Approximate values: calculated results with some random noise added.

The short answer is that the approximate HSE pairing energy (neutral defects, energy cost of separating the pair) for a substitutional Sn impurity at the In site adjacent to a vacancy on the In sublattice (SnIn–VIn) in bixbyite In2O3 is 1.42 eV.
The pairing energy (neutral defects, energy cost of separating the pair) that approximate HSE assigns to a substitutional Ba impurity at the Hf site adjacent to a Li interstitial (Ba_{Hf}–Li_{i}) in monoclinic HfO2 (P2_1/c) (remark: the host may rearrange around Ba_Hf(0)) is 4.3 eV.
For B on a lattice site adjacent to a F interstitial (B_{Si}–F_{i}) in c-Si, the approximate HSE pairing energy (neutral defects, energy cost of separating the pair) is 1.99 eV.
For a system consisting of a substitutional Hf impurity at the Y site adjacent to a vacancy on the Y sublattice (HfY–VY) in cubic Y2O3, the approximate HSE pairing energy (neutral defects, energy cost of separating the pair) is about 3.75 eV.
